Surrogate-model predictions

{"formula": "monoclinic HfO2", "sg": "P21/c", "case": "1NN complex of a single F interstitial with P at a site normally held by Hf", "xc": "ML-HSE06", "remark": "shallow levels aren't counted", "E_C − ε(-2/-4) [eV]": 0.38}